Compound	Symmetry	Theory	Remark	Glass limit of κ_lat [W m-1 K-1]
hexagonal La₂CrGa₄Ni₁₈P₃	P-62m	ML-r²SCAN	probably metallic, and in good metals electrons carry most of the heat	1.14
orthorhombic SrNb₂O₆	C222₁	ML-r²SCAN	-	1.34
cubic PtAl₁₂	Im-3	ML-r²SCAN	probably metallic, and in good metals electrons carry most of the heat	1.09
tetragonal CaIrSi	P4/nmm	ML-r²SCAN	probably metallic, and in good metals electrons carry most of the heat	0.804
Na3Cr(NO2)6	R-3	ML-r2SCAN+U	-	1.02
rhombohedral CaSb₂Te₄	R3m	ML-r2SCAN+rVV10	-	0.365
triclinic C₉At₉FCuAs₅	P-1	ML-r2SCAN+rVV10	-	0.287
tetragonal Hf₂SnS₆	I4₁/amd	ML-r2SCAN+rVV10	-	0.582
rhombohedral ThSi₄Ni₂Bi₂Sb₂	R-3m	ML-r2SCAN+rVV10	probably metallic, and in good metals electrons carry most of the heat	0.571
Nb10Ga3Sn3	Fmm2	ML-r²SCAN	probably metallic, and in good metals electrons carry most of the heat	0.99
rhombohedral Ni₃PtGa₄	R3	ML-r²SCAN	probably metallic, and in good metals electrons carry most of the heat	1.01
cubic Ta₄Mn₅Fe₃SnPt₅	Fm-3m	ML-r²SCAN	probably metallic, and in good metals electrons carry most of the heat	0.84
orthorhombic MgIn₂FeSnB	Immm	ML-r²SCAN	probably metallic, and in good metals electrons carry most of the heat	0.691
orthorhombic LiFePdO₄	Pnma	ML-r2SCAN+U	-	1.65
tetragonal O₂Cu₃Ag	P4mm	ML-r²SCAN	-	0.606
monoclinic C₈H₈N₄O₂Se	Cc	ML-r2SCAN+rVV10	-	0.804
CaMn4N6	Cmcm	ML-r²SCAN	probably metallic, and in good metals electrons carry most of the heat	1.84
Mg2ZnBN3	P63/mmc	ML-r²SCAN	-	1.56
orthorhombic ZrSi₂Pd₁₂Au₁₉	Cmmm	ML-r²SCAN	probably metallic, and in good metals electrons carry most of the heat	0.552
monoclinic Mg₂Pt₃S₈	C2/m	ML-r2SCAN+rVV10	-	0.647
orthorhombic AuSnAs₂	Cmmm	ML-r2SCAN+rVV10	probably metallic, and in good metals electrons carry most of the heat	0.531
monoclinic Zr₄GeSb₇	Pm	ML-r²SCAN	probably metallic, and in good metals electrons carry most of the heat	0.705
trigonal Sr₇Mg₂	P-31m	ML-r²SCAN	probably metallic, and in good metals electrons carry most of the heat	0.263
orthorhombic Lu₂OSe₂	Pnma	ML-r²SCAN	-	0.588
triclinic C₃H₁₀N₁₀O₂	P-1	ML-r2SCAN+rVV10	-	1.15
hexagonal Rb₂PbO₃	P6₃/mcm	ML-r²SCAN	-	0.663
Pt2Mg	P-3m1	ML-r²SCAN	probably metallic, and in good metals electrons carry most of the heat	0.778
orthorhombic Mg₃UN₄	Cmmm	ML-r²SCAN	-	1.51
Ba6Zr15Zn5Ga9	Pmm2	ML-r²SCAN	probably metallic, and in good metals electrons carry most of the heat	0.560
LiCuSc2Se4	Pm	ML-r²SCAN	-	0.704
rhombohedral Ba₂FeU₃O₁₂	R-3m	ML-r²SCAN	-	0.783
rhombohedral SrY₂Ga₉	R-3m	ML-r²SCAN	probably metallic, and in good metals electrons carry most of the heat	0.595